Machine-learning estimates, not calculations

Crystal	Functional	Remark	Ideal work of separation [J/m2]
PtSi(011) [Pnma] on Cu<sub>2</sub>CdGeSe<sub>4</sub>(103) [I-42m]	estimated r²SCAN+rVV10	this method failed a lab check: work of separation	1.07
Cu(100) [Fm-3m] on Rb<sub>2</sub>O(111) [Fm-3m]	estimated r²SCAN+rVV10	this method failed a lab check: work of separation	0.53
AlF<sub>3</sub>(10−10) with a La(001) overlayer	estimated r²SCAN+rVV10	this method failed a lab check: a work of adhesion's change between two substrates	1.35
KF(100) [Fm-3m] on ZrO<sub>2</sub>(001) [P4<sub>2</sub>/nmc]	estimated r²SCAN+rVV10	-	0.44
Pt<sub>5</sub>Se<sub>4</sub>(001) [P2<sub>1</sub>/c] on PtSb(10-10) [P6<sub>3</sub>/mmc]	estimated r²SCAN+rVV10	-	0.92
Pm-3m ZrRh3(111) on P213 RhSi(111)	estimated r²SCAN+rVV10	-	4.12
MoB<sub>2</sub>(10-14) [R-3m] on BaZrO<sub>3</sub>(100) [Pm-3m]	estimated r²SCAN+rVV10	this method failed a lab check: work of separation	1.58
TiAl(101) on Zr-ended CaZrO3(010) (orthorhombic perovskite structure)	estimated r²SCAN+rVV10	this method failed a lab check: a work of adhesion's change between two substrates	1.85
MgB<sub>2</sub>(10-11) [P6/mmm] on Ir(110) [Fm-3m]	estimated r²SCAN+rVV10	-	4.34
Im-3m Mo(110) on P4/nmm AgLaOS(001)	estimated r²SCAN+rVV10	this method failed a lab check: work of separation	1.74
NbC(110) with a V(110) overlayer	estimated r²SCAN+rVV10	this method has passed no lab check, and failed one on pairs that react	5.3
SrWO<sub>4</sub>(101) [I4<sub>1</sub>/a] on ZnGeAs<sub>2</sub>(101) [I-42d]	estimated r²SCAN+rVV10	-	0.43
MgCu<sub>2</sub>(110) [Fd-3m] on YPt<sub>3</sub>(100) [Pm-3m]	estimated r²SCAN+rVV10	-	3.82
MgPd(100) [Pm-3m] on CrB<sub>4</sub>(100) [Pnnm]	estimated r²SCAN+rVV10	-	3.25
AuSn(10-10) [P6<sub>3</sub>/mmc] on Pd<sub>3</sub>Te<sub>2</sub>(021) [Cmcm]	estimated r²SCAN+rVV10	-	1.74
Bi(0001) [R-3m] on TaN(100) [Fm-3m]	estimated r²SCAN+rVV10	-	0.82
TiAl<sub>3</sub>(001) [I4/mmm] on Bi<sub>2</sub>TeO<sub>5</sub>(100) [Aem2]	estimated r²SCAN+rVV10	this method failed a lab check: work of separation	2.62
Rh(111) [Fm-3m] on CaMg<sub>2</sub>N<sub>2</sub>(0001) [P-3m1]	estimated r²SCAN+rVV10	this method failed a lab check: work of separation	1.92
Zr(10-11) [P6<sub>3</sub>/mmc] on Ti<sub>2</sub>GaC(10-10) [P6<sub>3</sub>/mmc]	estimated r²SCAN+rVV10	-	2.93
R-3m NaYS2(0001) on P21/m Zn3Mo2O9(001)	estimated r²SCAN+rVV10	-	0.78
RbTbS<sub>2</sub>(0001) [R-3m] on LaNbO<sub>4</sub>(22-1) [C2/c]	estimated r²SCAN+rVV10	-	0.26
Nb<sub>3</sub>Au(100) [Pm-3n] on CaHCl(001) [P4/nmm]	estimated r²SCAN+rVV10	this method failed a lab check: work of separation	0.56
CaF<sub>2</sub>(111) [Fm-3m] on GeSb<sub>2</sub>Te<sub>4</sub>(0001) [R-3m]	estimated r²SCAN+rVV10	-	0.22
P6/mmm TaB2(10-12) on Pm-3m HfRu(100)	estimated r²SCAN+rVV10	-	5.45
ZnF<sub>2</sub>(100) with a Pd(001) overlayer	estimated r²SCAN+rVV10	this method has passed no lab check, and failed one on pairs that react	0.61
Cu<sub>3</sub>VS<sub>4</sub>(110) [P-43m] on Na<sub>2</sub>PtO<sub>2</sub>(011) [Immm]	estimated r²SCAN+rVV10	-	0.88
NaInS<sub>2</sub>(10-11) [R-3m] on Bi<sub>2</sub>O<sub>2</sub>Se(101) [I4/mmm]	estimated r²SCAN+rVV10	-	0.63
AuSn(0001) [P6<sub>3</sub>/mmc] on Hf<sub>3</sub>Al<sub>3</sub>C<sub>5</sub>(0001) [P6<sub>3</sub>/mmc]	estimated r²SCAN+rVV10	-	2.45
SrTl(110) [Pm-3m] on Cu<sub>2</sub>HgGeS<sub>4</sub>(001) [I-42m]	estimated r²SCAN+rVV10	this method failed a lab check: work of separation	1.16
B-terminated AlB<sub>2</sub>(0001) with a Hf(0001) overlayer	estimated r²SCAN+rVV10	this method has passed no lab check, and failed one on pairs that react	5.33
PdCu<sub>3</sub>(110) [Pm-3m] on TiTc(100) [Pm-3m]	estimated r²SCAN+rVV10	-	3.82
Hf<sub>3</sub>Te<sub>2</sub>(001) [I4/mmm] on TiO<sub>2</sub>(112) [I4<sub>1</sub>/amd]	estimated r²SCAN+rVV10	this method failed a lab check: work of separation	0.38